Predictions of a model fitted to DFT (not first-principles results):

When largely disordered Mo on amorphous HfSiO4 is calculated with ML-r2SCAN meta-GGA (remark: a learned potential made the glass; this method failed a lab check), the gate electrode EWF is 4.2 eV.
When Os3Al on amorphous HfO2 is calculated with ML-r2SCAN meta-GGA (remark: a learned potential made the glass; this method failed a lab check), the gate electrode EWF is 4.1 eV.